At the ML-r²SCAN+U level, Cu4O(AsO4)2 (P-1) shows a formation energy per atom of -1.1 eV atom⁻¹. According to ML-r²SCAN+rVV10, Au7PdNi8Cr8 (No. 55) has a formation energy per atom of 0.0 eV atom⁻¹. At the ML-DFT-r2SCAN level, CoCa2O4 (No. 70) shows a formation energy per atom of -2.3 eV atom⁻¹. According to ML-DFT-PBEsol, MgCa2Ba (No. 139) has a formation energy per atom of 0.0 eV atom⁻¹.